Surrogate-model predictions (not calculations):

Compound & Functional & Interfacial dipole [eV] \\
\hline
ZrSi2(010)/BaTe(100) interface, coincidence cell 2 & ML-r2SCAN+rVV10 & 0.84 \\
monoclinic Al2O3(100)/Cu2O(110) interface, coincidence cell 2 & ML-r2SCAN+rVV10 & -0.31 \\
P-1 HfZrO4(001) [baddeleyite (001)] on F-43m HfPdSn(110) & ML-r2SCAN+rVV10 & -0.33 \\
P63/mmc Zr(0001) on R3m GeTe(11-20) & ML-r2SCAN+rVV10 & -0.04 \\
Fm-3m Xe(110) on Pna21 CdP2(100) & ML-r2SCAN+rVV10 & -0.52 \\
Pnma LaAsTe(101) on Fm-3m MnS(100) & ML-r2SCAN+rVV10 & -0.25 \\
Cmcm HfGe2(010) on R-3m LaCuO2(01-12) & ML-r2SCAN+rVV10 & 1.27 \\
La2O2Te(103)/rhombohedral InSe(0001) interface & ML-r2SCAN+rVV10 & -0.34 \\
Rb3AuO(110)/AgAlS2(101) interface & ML-r2SCAN+rVV10 & -2.87 \\
NaBr(100)/BeS(110) interface & ML-r2SCAN+rVV10 & -0.94 \\
MgBr2(0001)/AgYSe2(10-12) (P-3m1) interface, coincidence cell 2 & ML-r2SCAN+rVV10 & -0.27 \\
Li2S(111)/monoclinic Al2O3(100) interface & ML-r2SCAN+rVV10 & -0.45 \\
Pm-3m Sr3BiN(100) on Cmc21 SrBi2Ta2O9(100) & ML-r2SCAN+rVV10 & -2.97 \\
Ca3Ti2O7(110)/Ba3As2O8(0001) interface & ML-r2SCAN+rVV10 & 1.73 \\
KErTe2(10-14)/BaHCl(001) interface & ML-r2SCAN+rVV10 & 0.09 \\
fcc Co(111)/LiBr(100) interface & ML-r2SCAN+rVV10 & 1.38 \\
Fd-3m LiZn(100) on R-3m GeSb2Te4(0001) & ML-r2SCAN+rVV10 & -0.96 \\
YAlO3(001)/GaSb(111)A interface & ML-r2SCAN+rVV10 & -0.79 \\
P3121 BiPO4(10-10) on R-3m TlBiTe2(10-14) & ML-r2SCAN+rVV10 & 0.72 \\
FeAl6(001)/SrTe(100) interface, coincidence cell 2 & ML-r2SCAN+rVV10 & 1.15 \\
SiSe2(010)/InGaAs2(100) [zincblende (110)] interface & ML-r2SCAN+rVV10 & -0.22 \\
NiSb(10-10)/BiF3(100) interface & ML-r2SCAN+rVV10 & -0.36 \\
Sr4P2O(001)/SrO(100) interface & ML-r2SCAN+rVV10 & 1.16 \\
InVO4(011)/Ge(111) interface, coincidence cell 2 & ML-r2SCAN+rVV10 & 0.79 \\
LiI(100)/Sr2ZnN2(001) interface & ML-r2SCAN+rVV10 & 1.68 \\
SrO(100)/SeO2(100) interface & ML-r2SCAN+rVV10 & -1.25 \\
P21/c LaTaO4(100) on Pm-3m CsPbF3(100) & ML-r2SCAN+rVV10 & 0.59 \\
LiI(100)/AlP(110) interface, coincidence cell 2 & ML-r2SCAN+rVV10 & -1.01 \\
Mo(110)/HfSiO4(100) interface & ML-r2SCAN+rVV10 & 0.46 \\
ZnSe(110)/Nd2O2Te(102) interface & ML-r2SCAN+rVV10 & 1.37 \\
VFeSb(110)/SrZnF4(001) interface & ML-r2SCAN+rVV10 & 0.35 \\
BeSe(110)/RuAl2(001) interface & ML-r2SCAN+rVV10 & 0.27 \\